Neural-network predictions for materials that may not exist:

ML-DD-RSH-CAM run on BaSn2O5 in Cmcm, interstitial Sn (remark: further charges may be stable) finished: E(+/0) - E_VBM = 4.6 eV